1. Y₀.₄₈Zr₀.₃₂Ti₀.₂ glass: ML-DFT (r2SCAN) (remark: a learned potential made the glass) density 5.1 g cm⁻³